Machine-learning estimates, not calculations

compound & method & remark & work of separation W$_{sep}$ [J m-2] \\
\hline
RuAl(100)/TiSb$_2$(101) & ML-predicted r2SCAN+rVV10 & - & 4.72 \\
Ga(111)/ScNi$_2$(110) & ML-predicted r2SCAN+rVV10 & - & 3.58 \\
LuIr$_2$(110)/V(100) & ML-predicted r2SCAN+rVV10 & - & 5.4 \\
ZrS$_2$(0001)/SiO$_2$(101) [P4$_1$2$_1$2] & ML-predicted r2SCAN+rVV10 & - & 1.32 \\
rutile-structured ZnF$_2$(100) with a Cu(001) overlayer & ML-predicted r2SCAN+rVV10 & this method has passed no lab check, and failed one on pairs that react & 0.57 \\
calcite-structured CaCO$_3$(10−14) with an Al(111) overlayer & ML-predicted r2SCAN+rVV10 & this method failed a lab check: a work of adhesion's change between two substrates & 0.58 \\
TiSi$_2$(010) [Cmcm]/HfMo$_2$(100) & ML-predicted r2SCAN+rVV10 & - & 4.24 \\
rock salt-structured VN(110) with a Rh(001) overlayer & ML-predicted r2SCAN+rVV10 & this method has passed no lab check, and failed one on pairs that react & 4.1 \\
NbTe$_4$(111)/BeO$_2$H$_2$(011) & ML-predicted r2SCAN+rVV10 & this method failed a lab check: work of separation & 0.44 \\
Zr$_5$Te$_6$(11-20)/Sr$_3$GeO(100) & ML-predicted r2SCAN+rVV10 & this method failed a lab check: work of separation & 1.07 \\
KMnF$_3$(100)/BaWO$_4$(001) & ML-predicted r2SCAN+rVV10 & - & 0.92 \\
NiSb$_2$(010)/Ti$_5$Si$_3$(10-10) & ML-predicted r2SCAN+rVV10 & - & 2.67 \\